# Predictions of a model fitted to DFT for real and hypothetical materials (not simulated directly)

ML-DFT (r2SCAN) run on W [Im-3m], dilute Ru solute finished: solution enthalpy referenced to the pure solute element = 0.86 eV
ML-DFT (r2SCAN) run on Al [I41/amd, #141], dilute Te dopant finished: solution enthalpy referenced to the pure solute element = 1.56 eV
ML-DFT (r2SCAN) run on bcc Cr, dilute Nb dopant finished: solution enthalpy referenced to the pure solute element = 0.77 eV
ML-r2SCAN+rVV10 run on Bi-II, dilute Al dopant finished: solution enthalpy referenced to the pure solute element = 0.59 eV